Predictions of a model fitted to DFT for real and hypothetical materials (not simulated directly).

At the ML-r²SCAN level, BaRuN3 (space group P2/m) shows an imaginary dielectric function ε2 (interband only) at 2 eV of 12.5.

At the ML-r²SCAN+rVV10 level, a-ZrO2-SnO2 (molar ratio 59:41) (remark: a learned potential made the glass) shows an avg. CN of cations of 6.25.